Within an ML model of a dielectric-dependent hybrid with spin–orbit coupling, an AgSbO3/KTaO3 heterostructure grown on SrTiO3(001) (remark: this method failed a lab check) is found to have a hole barrier from the first layer into the second of 0.86 eV.